# Values estimated by a neural network for real and hypothetical materials (not first-principles results)

When a (0 1 0) slab of ordered Ba0.75Sr0.25MnP2O7 (P2_1/c, No. 14) (from the bulk band edges) is calculated with ML-r2SCAN+U, the E_vac − E_VBM is 5.81 eV.

We ran ML-r2SCAN+rVV10 with HSE06 band edges on TiW(110) (Fd-3m) [bcc (110)] on top of iron monosilicide (100) (P2_13) (remark: this method failed a lab check) and found that its n-SBH is 0.79 eV.

We ran ML-r2SCAN on a neutral O vacancy in La3ZrO3 (Cm) (O-rich) and found that its E_f is 6.48 eV.

When ScNiZn (I4mm) is calculated with ML-r2SCAN, the predicted bandgap is 0.00 eV.